Estimates, from a fitted model

Columns: ML-estimated band-gap energy [electron volts]; ML-estimated bulk modulus B [GPa]; ML-estimated formation enthalpy [eV/at.]
P0.3Sb1.7O3 | 3.58, 31.0, -1.7
Cd0.9Zn0.1Se | 1.78, 54, -0.73
Ce0.6Pr0.4Fe4P12 | 0.12, 146, -0.62
HoFe0.6Cr0.4O3 | 1.89, 184, -3.0
SrSb (space group No. 225) | 0.49, 38.1, -1.1
KTa2PSe10 | 1.47, 19.6, -0.63
Al2W4MoO14 (space group P-1) | 1.13, 221, -2.4
BaCoO12Ta4 | 2.83, 164, -3.0